Estimates, from a fitted model

# ML-estimated high-frequency permittivity
Bi₂Te₀.₂Se₂.₈ (space group R3̄m, No. 166): 23.9
Al₀.₉In₀.₁N: 4.34
ErMg₂FeP₂O₁₀: 3.10
Cu₃PS₀.₆Se₃.₄ (space group Pmn2₁, No. 31): 9.6
Sc₂MoO₆: 4.98
ZnY₂Te₄: 7.8
Al4Mg2Ti5O18: 3.81
GaAs₀.₉₄Bi₀.₀₆ (space group F4̄3m, No. 216): 12.1
EuHoTe₃ (space group Pnma, No. 62): 10.2
ZnCl: 3.75
CaZr0.12Ti3.88Cu3O12: 6.4
Zn₀.₉Mn₀.₁Te: 7.4
EuMg₂As₂: 8.3
AgPrSe₂: 8.2
KLi₂TlN₂: 5.9
Ge₂Bi₂Te₄Se: 32.5